# Machine-learning estimates for possibly hypothetical materials (not calculations)

Crystal, Symmetry, Functional, Result
Cd15ZnS16, Im-3m, ML-r2SCAN, optical dielectric constant calculated with r2SCAN 7.95
Ba3Hf2O7, I4/mmm, ML-HSE06, ε∞ 3.94
C42H24O4, P-1, ML-r2SCAN+rVV10, effective mass (holes) 6.8 mₑ
FeCrMnBi, F-43m, ML-r2SCAN, plasma frequency 3.09 eV